Surrogate-model predictions

Formula; Space group; Case; Method; Remark; Result
InGaZnO4; P2/m; Sr at a site normally held by In in the first coordination shell of a single Sn atom replacing Ga, an ordered alloy; ML-estimated HSE06; shallow levels aren't counted; transition level above valence band (+1/0) 0.2 eV
bixbyite In2O3; Ia-3; Cu substituting for In in the first coordination shell of one Li atom in place of a host In atom; estimated HSE06; -; binding energy of the neutral pair 1.15 eV
zinc-blende GaAs; -; Si_As-Ni_i pair; ML-HSE06; shallow levels aren't counted; ε(0/-1) − E_V 0.57 eV
W; -; S_W-V_W pair, bcc; ML-estimated r2SCAN; -; energy barrier for diffusion (excluding formation) 1.88 eV
wurtzite ZnO; P63mc; complex of In occupying one Zn site and Sb substituting for Zn at nearest-neighbour separation; ML-predicted HSE06; shallow levels aren't counted; +3/+2 thermodynamic level (from VBM) 1.21 eV
wurtzite GaN; P63mc; potassium interstitial beside beryllium on the gallium site; ML-HSE06; -; association energy for Be_Ga(-1) + K_i(+1) → Be_Ga–K_i(0) 0.9 eV
rhombohedral perovskite LaAlO3; -; one Zn atom in place of a host La atom as a nearest neighbour of an extra H atom between lattice sites; ML-predicted HSE06; shallow levels aren't counted; ε(+1/0) referenced to the valence band edge 0.38 eV
SiC; -; Mn substituting Si and migrating via a Si vacancy in the -1 charge state, 3C; ML-estimated r2SCAN; -; long-range migration barrier 4.34 eV